Machine-learning estimates, not calculations

zinc-blende InP, As atom occupying an In site paired with S in place of one P atom by ML-HSE06 => fixed-charge binding energy for As_In(0) + S_P(+1) → As_In–S_P(+1) 0.71 eV
wurtzite AlN, nearest-neighbour pair of the Li_i defect and substitutional Fe on the Al site by estimated HSE06 => binding energy (attraction positive) for Fe_Al(-1) + Li_i(+1) → Fe_Al–Li_i(0) 1.08 eV
zinc-blende GaAs, V_Ga-F_i pair by ML-predicted HSE06 => energy released by the reaction v_Ga(-2) + F_i(-1) → v_Ga–F_i(-3) 0.14 eV
hexagonal GeO2, 1NN complex of one Sn atom in place of a host Ge atom with Sb at a site normally held by Ge by ML-estimated HSE06 => binding energy (attraction positive) for Sb_Ge(+1) + Sn_Ge(0) → Sb_Ge–Sn_Ge(+1) 0.02 eV